Calculated results with some random noise added

We ran approximate HSE06 on nitrogen at a carbon site next to oxygen at a carbon site in 3C-SiC and found that its binding energy with pair and constituents neutral is -0.18 eV.
We ran approximate HSE06 on the first-neighbour pair formed by a single Ti atom replacing Hf and the Sc_Hf substitutional defect in HfZrO4 in Pc (an ordered alloy) (remark: the host may rearrange around Sc_Hf–Ti_Hf(+1); the host may rearrange around Sc_Hf–Ti_Hf(+2)) and found that its thermodynamic charge transition level (+2/+1) from the valence band is 0.88 eV.
We ran approximate r2SCAN on Pt in interstitial configuration with charge 0 in Ge in Fd-3m (diamond-cubic) and found that its activation energy for migration (in all three dimensions) is 0.25 eV.
When Si(i)(+2) in ZnTe in F-43m (zinc-blende) is calculated with approximate r2SCAN, the migration barrier (in all three dimensions) is 1.58 eV.
We ran approximate HSE06 on the nearest-neighbour pair of the V_Mo defect and a vacant S site in 2H-MoS2 in P63/mmc and found that its binding energy of the pair in charge state 0 is 2.12 eV.
We ran approximate HSE06 on Sn on Hf's site next to Ta on Hf's site in monoclinic HfO2 in P21/c (remark: some electrons of Sn_Hf–Ta_Hf(-2) may be the host's own) and found that its ε(-1/-2) − E_V is 4.7 eV.
When N in place of one Se atom next to a V_Se vacancy in zinc-blende ZnSe is calculated with approximate HSE06, the E_B (neutral) is 1.6 eV.
When the first-neighbour pair formed by C on the Si sublattice and Au on the Si sublattice in silicon is calculated with approximate HSE06, the binding energy when E_F lies at mid-gap is 0.52 eV.
When a single Mg atom replacing Ga with the Be_Ga substitutional defect as its nearest neighbour in zinc-blende GaAs in F-43m is calculated with approximate HSE06, the binding energy in the neutral charge state is -0.17 eV.
When titanium replacing a zirconium atom beside nitrogen at an oxygen site in monoclinic ZrO2 is calculated with approximate HSE06, the (+4/+3) level measured from the valence band maximum is 0.53 eV.
When the +4 state of mobile interstitial C in Ga2O3 (β-phase) is calculated with approximate r2SCAN, the activation energy for migration (along [0 1 0]) is 1.69 eV.
When the Al_Sc-N_O pair in bixbyite Sc2O3 is calculated with approximate HSE06 (remark: the host may rearrange around Al_Sc–N_O(+3)), the transition level above valence band (+4/+3) is 1.28 eV.
We ran approximate HSE06 on a complex of a H atom at an interstitial site and a H interstitial in zinc-blende ZnS in F-43m and found that its (+2/0) level measured from the valence band maximum is 0.86 eV.
When a C_O substitution in α-Al2O3 is calculated with approximate HSE06 (remark: C_O(+6) may not be converged; C_O(+4) may not be converged), the +6/+4 level, VBM-referenced is 1.61 eV.
We ran approximate HSE06 on a single N atom replacing O immediately neighbouring F at a site normally held by O in hexagonal La2O3 and found that its 0/-2 ionization level above the VBM is 5.26 eV.
We ran approximate HSE06 on As on N's site next to P on N's site in wurtzite GaN in P63mc and found that its binding energy (positive if they attract) (Fermi level at mid-gap) is -0.13 eV.
We ran approximate HSE06 on one S atom in place of a host O atom in the first coordination shell of the Ga_Si substitutional defect in quartz (SiO2) in P3221 and found that its +2/+1 level, VBM-referenced is 1.25 eV.
When the H interstitial, q = -1 in SiGe in F-43m (ordered zinc-blende) is calculated with approximate HSE06, the diffusion barrier (in all three dimensions) is 0.74 eV.
When H at an interstitial site in the first coordination shell of a single O vacancy in wurtzite BeO is calculated with approximate HSE06, the binding energy in the neutral charge state is 2.55 eV.
When silicon on the aluminum site paired with titanium replacing an aluminum atom in wurtzite AlN in P63mc is calculated with approximate HSE06, the E_B (neutral) is 1.48 eV.
We ran approximate HSE06 on a nearest-neighbor pair of a Si atom occupying a B site and C in place of one B atom in c-BN (remark: at or just beyond a band edge in HSE06) and found that its 0/-1 ionization level above the VBM is 6.09 eV.
When an aluminum vacancy in zinc-blende AlAs in F-43m is calculated with approximate HSE06 (remark: v_Al can rearrange into a lower defect), the ε(-2/-3) − E_V is 1.24 eV.
We ran approximate HSE06 on the Sn_In-O_i pair in cubic In2O3 and found that its complex binding energy, Sn_In(+1) + O_i(0) → Sn_In–O_i(+1) is 0.05 eV.
When a complex of Al at a Si site and La in place of one Hf atom in hafnon, HfSiO4 is calculated with approximate HSE06 (remark: Al_Si–La_Hf can rearrange into a lower defect), the binding energy (positive if they attract) (Fermi level at the valence band's top) is -0.39 eV.